According to ML-r2SCAN+rVV10, MgAl2Se4 (C2221) (at 300 K) has an isotopically pure lattice thermal conductivity of 7.7 W/(m K). According to ML-r2SCAN+U, Cs2NaFeF6 (R-3m) (at 300 K) has an isotopically pure lattice thermal conductivity of 1.14 W/(m K). At the ML-DFT-r2SCAN level, monoclinic ZnMg2Na3SbP2 (P2_1) shows a mean lattice thermal conductivity with one isotope of each element at 300 K by the Boltzmann equation in r2SCAN of 1.61 W/(m K). According to ML-DFT-r2SCAN, monoclinic Mn3Sm6Se4S8 (P2_1/c) (temperature: 300 K) has an isotopically pure lattice thermal conductivity of 1.10 W/(m K). According to ML-r2SCAN+rVV10, Y2SiI2 (P-3m1) (at 300 K) has an isotopically pure lattice thermal conductivity of 5.6 W/(m K). At the ML-r2SCAN+rVV10 level, Tl2PdGe4Se6S2 (P-1) (temperature: 300) shows a mean lattice thermal conductivity with one isotope of each element at 300 K by the Boltzmann equation in r2SCAN of 0.55 W/(m K). According to ML-DFT-r2SCAN, Li11ZrAs5 (Cm) has a mean lattice thermal conductivity with one isotope of each element at 300 K by the Boltzmann equation in r2SCAN of 1.77 W/(m K). At the ML-DFT-r2SCAN level, BaZn6N8 (Imm2) shows a mean lattice thermal conductivity with one isotope of each element at 300 K by the Boltzmann equation in r2SCAN of 3.9 W/(m K). At the ML-DFT-r2SCAN level, orthorhombic MgKH3 (Cmce) (temperature: 300 K) shows an isotopically pure lattice thermal conductivity of 6.0 W/(m K). According to ML-r2SCAN+U, orthorhombic Sr2Ca3Si4O14 (C222_1) (temperature: 300 K) has an isotopically pure lattice thermal conductivity of 1.73 W/(m K). At the ML-DFT-r2SCAN level, trigonal Rh2Ba3H12 (P-3m1) (temperature: 300 K) shows an isotopically pure lattice thermal conductivity of 3.24 W/(m K). According to ML-DFT-r2SCAN, trigonal Sn2Pd2NbY (P3m1) (temperature: 300 K) has an isotopically pure lattice thermal conductivity of 8.0 W/(m K). According to ML-DFT-r2SCAN, cubic CoLaS (F-43m) has a mean lattice thermal conductivity with one isotope of each element at 300 K by the Boltzmann equation in r2SCAN of 2.34 W/(m K). At the ML-DFT-r2SCAN level, trigonal Pt4As2S9 (P-3c1) (temperature: 300 K) shows an isotopically pure lattice thermal conductivity of 6.5 W/(m K). According to ML-r2SCAN+rVV10, tetragonal Bi2Ni2ScLa (P-4m2) (temperature: 300) has a mean lattice thermal conductivity with one isotope of each element at 300 K by the Boltzmann equation in r2SCAN of 5.6 W/(m K). At the ML-DFT-r2SCAN level, hexagonal V4MgNa6Ba2O16 (P6_3mc) (temperature: 300 K) shows an isotopically pure lattice thermal conductivity of 1.02 W/(m K). According to ML-r2SCAN+rVV10, tetragonal Mg4GeTe5 (I4/mmm) (temperature: 300 K) has an isotopically pure lattice thermal conductivity of 2.27 W/(m K). According to ML-DFT-r2SCAN, monoclinic WAl3Nb9Er2O24 (P2_1) (temperature: 300) has a mean lattice thermal conductivity with one isotope of each element at 300 K by the Boltzmann equation in r2SCAN of 8.0 W/(m K). At the ML-r2SCAN+rVV10 level, hexagonal Tl2Se (P6_3mc) (temperature: 300 K) shows an isotopically pure lattice thermal conductivity of 0.57 W/(m K). According to ML-r2SCAN+U, monoclinic PdCuZnUO6 (Pm) (temperature: 300 K) has an isotopically pure lattice thermal conductivity of 5.2 W/(m K). According to ML-r2SCAN+rVV10, Ca3Te2S (P-3m1) (at 300 K) has an isotopically pure lattice thermal conductivity of 5.1 W/(m K). According to ML-DFT-r2SCAN, tetragonal ZnHgSe2 (I-42d) has a mean lattice thermal conductivity with one isotope of each element at 300 K by the Boltzmann equation in r2SCAN of 0.92 W/(m K). According to ML-r2SCAN+rVV10, orthorhombic GaYAs2 (Pna2_1) (temperature: 300 K) has an isotopically pure lattice thermal conductivity of 2.16 W/(m K). According to ML-DFT-r2SCAN, AcZrO2N (Pc) has a mean lattice thermal conductivity with one isotope of each element at 300 K by the Boltzmann equation in r2SCAN of 3.6 W/(m K). At the ML-DFT-r2SCAN level, hexagonal Ca4OCl6 (P6_3mc) shows a mean lattice thermal conductivity with one isotope of each element at 300 K by the Boltzmann equation in r2SCAN of 1.03 W/(m K). According to ML-r2SCAN+rVV10, monoclinic CuGeO3 (C2/m) (temperature: 300 K) has an isotopically pure lattice thermal conductivity of 14.9 W/(m K). At the ML-DFT-r2SCAN level, Ca2MnSe3 (Pnma) (at 300 K) shows an isotopically pure lattice thermal conductivity of 1.46 W/(m K). At the ML-r2SCAN+rVV10 level, orthorhombic AgAcSrTe2Se (Cmcm) (temperature: 300 K) shows an isotopically pure lattice thermal conductivity of 1.27 W/(m K). According to ML-r2SCAN+rVV10, tetragonal Al4Sb3As (I-42m) has a mean lattice thermal conductivity with one isotope of each element at 300 K by the Boltzmann equation in r2SCAN of 43 W/(m K). At the ML-DFT-r2SCAN level, tetragonal Al3TlAs2Se2 (P-4m2) shows a mean lattice thermal conductivity with one isotope of each element at 300 K by the Boltzmann equation in r2SCAN of 2.67 W/(m K). At the ML-DFT-r2SCAN level, Na4CeNp3S8 (P4/n) (at 300 K) shows an isotopically pure lattice thermal conductivity of 2.62 W/(m K). According to ML-DFT-r2SCAN, tetragonal HgMgSi2P4 (I-4) has a mean lattice thermal conductivity with one isotope of each element at 300 K by the Boltzmann equation in r2SCAN of 6.8 W/(m K).